Predictions of a model fitted to DFT for possibly hypothetical materials:

With ML-r²SCAN+rVV10 with HSE06 band edges, we obtain for the GaAs(110)/Mg<sub>3</sub>NF<sub>3</sub>(100) heterojunction a valence band offset of GaAs with respect to Mg<sub>3</sub>NF<sub>3</sub> of 2.21 eV.
Calculations on the Si(111)/ZnGa<sub>2</sub>Te<sub>4</sub>(100) heterojunction with ML-r²SCAN+rVV10 with HSE06 band edges yield a valence band offset of Si with respect to ZnGa<sub>2</sub>Te<sub>4</sub> of 0.11 eV.
Calculations on the MgTe<sub>2</sub>(100)/Bi<sub>12</sub>GeO<sub>20</sub>(100) heterojunction with ML-r²SCAN+rVV10 with HSE06 band edges yield a valence band offset of MgTe<sub>2</sub> with respect to Bi<sub>12</sub>GeO<sub>20</sub> of 1.97 eV.
Calculations on Fddd Sc2Se3(001) on Fd-3m Ge(111), fit 2 with ML-r²SCAN+rVV10 with HSE06 band edges yield a valence band offset of Sc<sub>2</sub>Se<sub>3</sub> with respect to Ge of -0.93 eV.
Calculations on P42/mnm Bi2MgO6(100) on Fm-3m NaBr(100) with ML-r²SCAN+rVV10 with HSE06 band edges yield a valence band offset of Bi<sub>2</sub>MgO<sub>6</sub> with respect to NaBr of -0.78 eV.
With ML-r²SCAN+rVV10 with HSE06 band edges, we obtain for the LiAlGe(110)/SrN<sub>6</sub>(011) heterojunction a valence band offset of LiAlGe with respect to SrN<sub>6</sub> of 3.80 eV.
Calculations on the trigonal La<sub>2</sub>O<sub>3</sub>(0001)/BeO<sub>2</sub>H<sub>2</sub>(011) heterojunction with ML-r²SCAN+rVV10 with HSE06 band edges yield a valence band offset of La<sub>2</sub>O<sub>3</sub> with respect to BeO<sub>2</sub>H<sub>2</sub> of 1.49 eV.
Calculations on the cubic GeTe(100)/CuInS<sub>2</sub>(110) heterojunction, coincidence cell 2 with ML-r²SCAN+rVV10 with HSE06 band edges yield a valence band offset of GeTe with respect to CuInS<sub>2</sub> of 0.93 eV.
With ML-r²SCAN+rVV10 with HSE06 band edges, we obtain for P21/c Ba3As14(010) on Ibam SiS2(010) a valence band offset of Ba<sub>3</sub>As<sub>14</sub> with respect to SiS<sub>2</sub> of 1.74 eV.
Calculations on Cmc21 K2Se3(110) on I4/mmm Nd2O2Te(101) with ML-r²SCAN+rVV10 with HSE06 band edges (remark: 4f levels left out) yield a valence band offset of K<sub>2</sub>Se<sub>3</sub> with respect to Nd<sub>2</sub>O<sub>2</sub>Te of -0.83 eV.
Calculations on the ZrS<sub>3</sub>(001)/AlSb(111)B heterojunction with ML-r²SCAN+rVV10 with HSE06 band edges yield a valence band offset of ZrS<sub>3</sub> with respect to AlSb of -1.42 eV.
With ML-r²SCAN+rVV10 with HSE06 band edges, we obtain for the La<sub>2</sub>O<sub>2</sub>Se(0001)/TbVO<sub>4</sub>(100) heterojunction (remark: 4f levels left out) a valence band offset of La<sub>2</sub>O<sub>2</sub>Se with respect to TbVO<sub>4</sub> of 2.83 eV.